# Values estimated by a neural network for possibly hypothetical materials (not calculations)

| compound | space group | theory | vibrational free energy at 600 K [meV/atom] |
|---|---|---|---|
| AlMgO$_{5}$Ta | P2$_{1}$/c, No. 14 | ML-r2SCAN | -17 |
| Ga4As2PN | Cc | ML-r2SCAN | -108 |
| LiAg2F6 | Cmmm | ML-r2SCAN | -107 |
| TcC3O3F | I-43m | ML-r2SCAN+rVV10 | -21 |
| Ta2Te3 | P21/m | ML-r2SCAN | -198 |
| LiRbS$_{3}$U | Cmcm, No. 63 | ML-r2SCAN | -151 |
| TaMoSn2O6 | R3 | ML-r2SCAN+U | -79 |
| Ge$_{2}$InS$_{5}$Y | Cmc2$_{1}$, No. 36 | ML-r2SCAN+rVV10 | -151 |